Machine-learning estimates, not calculations

Task: estimate the ML-HSE06 hybrid DFT result for a lithium–vacancy defect pair (Liᵢ–V_Zr) in monoclinic zirconia.
Answer: binding energy (positive if they attract) (Fermi level at mid-gap) 3.14 eV

Task: estimate the estimated HSE06 hybrid DFT result for a chromium–yttrium defect pair (Crᵢ–Y_Hf) in HfO₂ (hafnium oxide) (space group Pca2₁, orthorhombic).
Answer: binding energy (positive if they attract) (Y_Hf(-1) + Cr_i(+4) → Y_Hf–Cr_i(+3)) 0.93 eV

Task: estimate the ML-estimated HSE06 hybrid DFT result for a hydrogen–yttrium defect pair (Hᵢ–Y_Cd) in sphalerite-type cadmium telluride.
Answer: binding energy (positive if they attract) (Y_Cd(+1) + H_i(+1) → Y_Cd–H_i(+2)) -0.19 eV

Q: What does ML-estimated HSE06 hybrid DFT give for La on Zr's site next to Lu on Zr's site in HfZrO4 (space group Pc) (an ordered alloy)?
A: The binding energy (positive if they attract) (between neutral defects) is 0.79 eV.

Q: What does ML-estimated HSE06 hybrid DFT give for Cd on Si's site next to P on Si's site in 4H-SiC (space group P63mc)?
A: The binding energy (positive if they attract) (Cd_Si(-2) + P_Si(+1) → Cd_Si–P_Si(-1)) is 1 eV.

Q: What does surrogate HSE06 hybrid DFT give for an yttrium–manganese defect pair (Y_Al–Mn_Al) in alpha-alumina (space group R3̄c, rhombohedral)?
A: The binding energy (positive if they attract) (Mn_Al(-2) + Y_Al(0) → Mn_Al–Y_Al(-2)) is 0.44 eV.

Task: estimate the ML-HSE06 hybrid DFT result for a nitrogen–scandium defect pair (Nᵢ–Sc_C) in diamond (carbon) (remark: shallow levels aren't counted).
Answer: transition level above valence band (+1/0) 1.22 eV

Q: What does surrogate HSE06 hybrid DFT give for a vacancy–molybdenum defect pair (V_Ga–Mo_Ga) in beta-gallium oxide (space group C2/m, monoclinic) (remark: shallow levels aren't counted)?
A: The transition level above valence band (0/-1) is 2.72 eV.

Task: estimate the ML-estimated r2SCAN meta-GGA result for migration of the P_O–V_O pair in zircon-type hafnium silicate (singly negative).
Answer: migration barrier 3.94 eV

Task: estimate the ML-predicted HSE06 hybrid DFT result for Al on Si's site next to interstitial vanadium (V, which isn't a vacancy) in diamond cubic Si (space group Fd-3m).
Answer: binding energy (positive if they attract) (Al_Si(-1) + vanadium_i(+2) + h⁺ → Al_Si–vanadium_i(+2)) 1.19 eV

Task: estimate the ML-predicted HSE06 hybrid DFT result for Ca on Ga's site next to Na on Ga's site in wurtzite GaN (space group P63mc) (remark: shallow levels aren't counted).
Answer: transition level above valence band (0/-1) 1 eV

Task: estimate the ML-HSE06 hybrid DFT result for Ti on Si's site next to Zn on Si's site in beta-Si3N4 (space group P63/m) (remark: shallow levels aren't counted).
Answer: transition level above valence band (0/-1) 0.8 eV

Q: What does ML-HSE06 hybrid DFT give for a vacancy–niobium defect pair (V_Mg–Nb_Mg) in rocksalt magnesium oxide?
A: The binding energy (positive if they attract) (Nb_Mg(+3) + v_Mg(-1) → Nb_Mg–v_Mg(+2)) is 1.83 eV.

Task: estimate the estimated HSE06 hybrid DFT result for a strontium–nitrogen defect pair (Sr_Si–N_O) in α-quartz silica (space group P3₂21, trigonal).
Answer: binding energy (positive if they attract) (N_O(-1) + Sr_Si(-2) → N_O–Sr_Si(-3)) -1.85 eV

Task: estimate the estimated r2SCAN meta-GGA result for interstitial platinum diffusion in rhombohedral lanthanum aluminate (net charge 0).
Answer: migration barrier 1.61 eV

Task: estimate the ML-predicted r2SCAN meta-GGA result for interstitial palladium diffusion in wurtzite aluminum nitride (doubly positive).
Answer: migration barrier 1.53 eV

Task: estimate the ML-predicted HSE06 hybrid DFT result for a lanthanum–cadmium defect pair (La_Zn–Cd_Ga) in InGaZnO₄ (IGZO) (space group P2/m, monoclinic) (ordered alloy).
Answer: binding energy (positive if they attract) (Fermi level at the conduction band's bottom) 0.42 eV

Task: estimate the estimated HSE06 hybrid DFT result for an oxygen–calcium defect pair (O_As–Ca_B) in cubic boron arsenide (remark: shallow levels aren't counted).
Answer: transition level above valence band (-1/-2) 1.8 eV

Q: What does ML-predicted HSE06 hybrid DFT give for an oxygen–indium defect pair (O_P–In_Ga) in 3C-gallium phosphide?
A: The binding energy (positive if they attract) (In_Ga(0) + O_P(+1) → In_Ga–O_P(+1)) is 0.37 eV.

Q: What does surrogate HSE06 hybrid DFT give for a titanium–nitrogen defect pair (Ti_In–N_As) in CuAu-I ordered InGaAs₂ (space group P4̄m2, tetragonal) (ordered alloy)?
A: The binding energy (positive if they attract) (N_As(0) + Ti_In(+1) + 2 e⁻ → N_As–Ti_In(-1)) is -0.04 eV.

Q: What does estimated HSE06 hybrid DFT give for Mo on Ti's site next to a vacancy of Ti in rutile TiO2 (space group P42/mnm) (remark: shallow levels aren't counted)?
A: The transition level above valence band (-2/-3) is 2.61 eV.

Q: What does ML-predicted HSE06 hybrid DFT give for an oxygen–gallium defect pair (Oᵢ–Ga_Zr) in zircon-type ZrSiO₄?
A: The binding energy (positive if they attract) (Fermi level at the valence band's top) is 1.09 eV.

Q: What does estimated HSE06 hybrid DFT give for a gallium–bromine defect pair (Ga_Sn–Br_O) in tetragonal rutile tin dioxide (remark: shallow levels aren't counted)?
A: The transition level below conduction band (+4/+2) is 2.58 eV.

Task: estimate the estimated HSE06 hybrid DFT result for migration of the N_O–V_O pair in wurtzite zinc oxide (singly negative).
Answer: migration barrier 2.86 eV

Task: estimate the ML-estimated HSE06 hybrid DFT result for a copper–carbon defect pair (Cuᵢ–Cᵢ) in zincblende SiGe (space group F4̄3m, cubic) (ordered alloy) (remark: shallow levels aren't counted).
Answer: transition level above valence band (0/-1) 0.61 eV

Q: What does ML-predicted HSE06 hybrid DFT give for a fluorine–calcium defect pair (Fᵢ–Ca_Cu) in cuprite cuprous oxide?
A: The binding energy (positive if they attract) (Ca_Cu(+1) + F_i(-1) → Ca_Cu–F_i(0)) is 1.2 eV.

Q: What does ML-estimated HSE06 hybrid DFT give for interstitial lanthanum diffusion in rhombohedral yttrium oxyfluoride (triply positive)?
A: The migration barrier is 2.33 eV.

Task: estimate the ML-HSE06 hybrid DFT result for a molybdenum–sodium defect pair (Moᵢ–Na_Mo) in molybdenite (molybdenum disulfide) (space group P6₃/mmc, hexagonal).
Answer: binding energy (positive if they attract) (Na_Mo(-1) + Mo_i(+2) → Na_Mo–Mo_i(+1)) 2.17 eV

Q: What does ML-estimated HSE06 hybrid DFT give for a lithium–gallium defect pair (Liᵢ–Ga_La) in A-type lanthanum oxide (remark: shallow levels aren't counted)?
A: The transition level above valence band (+1/-1) is 4.21 eV.

Q: What does estimated HSE06 hybrid DFT give for Si migration by the interstitial mechanism in ZnS (space group F-43m) (zinc-blende, charge +2)?
A: The migration barrier is 0.93 eV.

Q: What does ML-HSE06 hybrid DFT give for an yttrium–fluorine defect pair (Y_B–F_N) in BN (boron nitride) (space group F4̄3m, cubic) (remark: shallow levels aren't counted)?
A: The transition level below conduction band (0/-1) is 0.65 eV.

Q: What does ML-predicted HSE06 hybrid DFT give for Mg on Ge's site next to interstitial Be in diamond-cubic Ge (space group Fd-3m)?
A: The binding energy (positive if they attract) (between neutral defects) is 2.37 eV.